Machine-learning estimates, not calculations

compound; symmetry; case; functional; remark; result
HfO2; Pca21; Si on Hf's site next to interstitial C; surrogate HSE06; shallow levels aren't counted; transition level ε(0/2-) measured from the VBM 3.91 eV
tetragonal rutile SnO₂; -; Mg_Sn-Hᵢ pair; ML-HSE06; shallow levels aren't counted; transition level ε(+/0) measured from the VBM 0.65 eV
α-Al₂O₃; -; Coᵢ-Cuᵢ pair; surrogate HSE06; shallow levels aren't counted; transition level ε(0/2-) measured from the VBM 7.62 eV
BN; F-43m; Nb on B's site next to W on B's site; ML-predicted HSE06; shallow levels aren't counted; transition level ε(+/0) measured from the VBM 4.03 eV
4H-SiC; P6₃mc, No. 186; Ti_Si-Coᵢ pair; estimated HSE06; shallow levels aren't counted; transition level ε(2+/+) measured from the VBM 0.61 eV
wurtzite AlN; -; Fe_Al-Fe_Al pair; estimated HSE06; shallow levels aren't counted; transition level ε(-/2-) measured from the VBM 3.99 eV
alpha-quartz SiO₂; -; Hᵢ-Naᵢ pair; ML-HSE06; shallow levels aren't counted; transition level ε(2+/0) measured from the VBM 3.68 eV
diamond (C); -; S_C-Sb_C pair; ML-HSE06; shallow levels aren't counted; transition level ε(0/-) measured from the VBM 4.65 eV
diamond-cubic Ge; Fd-3m, No. 227; Al_Ge-Au_Ge pair; ML-HSE06; shallow levels aren't counted; transition level ε(0/-) measured from the VBM 0.15 eV
diamond cubic Si; Fd-3m; Ag on Si's site next to interstitial vanadium (V, which isn't a vacancy); ML-estimated HSE06; shallow levels aren't counted; transition level ε(2+/+) measured from the VBM 0.13 eV
hexagonal La2O3; P-3m1; Cd on La's site next to K on La's site; surrogate HSE06; shallow levels aren't counted; transition level ε(-/3-) measured from the VBM 1.48 eV